Properties predicted by machine learning for real and hypothetical materials (not first-principles results):

* YCr(BO3)2 (space group R-3): ML-r²SCAN+U shifted to the HSE06 gap n_∞ 1.84
* Co3RhTe8 (space group P4mm): ML-r²SCAN+rVV10 ε″ (interband, 0.75 eV) 25.6
* AlIr2 (space group P63/mmc): ML-DFT (r2SCAN) optical absorption per unit volume of a small spherical particle in water between 400 and 700 nm 10.7 μm²/μm³
* Cu4SbAs3Se12 (space group R-3): ML-r²SCAN+rVV10 estimated E_g (with SOC) 0.13 eV